Estimated by a model fitted to DFT

Formula, Method, Remark, Separation work [J m⁻²]
Pnma PtSi(100) on Fm-3m YP(100), ML-r²SCAN+rVV10, -, 1.59
Fm-3m ZrB12 (111) on top of P-3m1 MgBe2N2 (0001), ML-r²SCAN+rVV10, this method failed a lab check: work of separation, 1.69
Fm-3m Ag (100) on top of R-3m KDyS2 (10-14), ML-r²SCAN+rVV10, this method failed a lab check: work of separation, 0.84
Pnma Pt2Ge3 (100) on top of I4/mmm TiAl3 (112), ML-r²SCAN+rVV10, -, 2.91
Fm-3m TaN (100) on top of P4/nmm PrOBr (001), ML-r²SCAN+rVV10, this method failed a lab check: work of separation, 0.45
Pnma ZrPtGe(001) on Fm-3m NdSb(100), ML-r²SCAN+rVV10, -, 1.92
P21/c NdPO4(010) on I4/mcm AgAuF4(110), ML-r²SCAN+rVV10, -, 0.67
R-3c Ni3C (10-14) on top of P-6m2 MoP (0001), ML-r²SCAN+rVV10, -, 4.78
P63/mmc Er (0001) on top of Fm-3m Pt (110), ML-r²SCAN+rVV10, -, 5.67
Immm Na2PtO2 (011) on top of Cc Cu2SiS3 (010), ML-r²SCAN+rVV10, -, 0.6
R-3m PdCoO2 (0001) on top of P63/mmc K3P (10-10), ML-r²SCAN+rVV10, this method failed a lab check: work of separation, 1.96
P4/nmm ZrS (001) on top of Fm-3m LiF (100), ML-r²SCAN+rVV10, this method failed a lab check: work of separation, 0.29
Cmcm FeAl6 (100) on top of P63/mmc Ho (10-11), ML-r²SCAN+rVV10, -, 2.81
Pnma Cr3C (010) on top of P63/mmc SrAgP (0001), ML-r²SCAN+rVV10, this method failed a lab check: work of separation, 3.09
Pmmn Cu3Sn (001) on top of F-43m BeTe (100), ML-r²SCAN+rVV10, this method failed a lab check: work of separation, 0.93
P4/mmm FeNi (100) on top of Fm-3m LaMg3 (111), ML-r²SCAN+rVV10, -, 3.07